Machine-learning estimates for known or invented materials (not calculations)

| Compound | Theory | Remark | Electron barrier height [eV] |
|---|---|---|---|
| Eu/4H-SiC(000-1) metal-semiconductor junction | ML-r²SCAN with HSE06 band edges | this method failed a lab check | 2.4 |
| GdSi2/Ge(100) metal-semiconductor junction | ML-r²SCAN with HSE06 band edges | this method failed a lab check; 4f levels left out | 0.4 |
| TiAl3/Si(110) metal-semiconductor junction | ML-r²SCAN with HSE06 band edges | this method failed a lab check | 0.4 |
| PtSi/ZnO(10-10) metal-semiconductor junction | ML-r²SCAN with HSE06 band edges | this method failed a lab check | -0.1 |